| Formula | Symmetry | Functional | Optical dielectric constant |
|---|---|---|---|
| CsGdSeS | I-4 | ML-DFT-HSE06 | 4.25 |
| Au₈Li₇NaCs₁₆Br₄₈ | #156 | ML-r2SCAN and r2SCAN+rVV10 | 3.61 |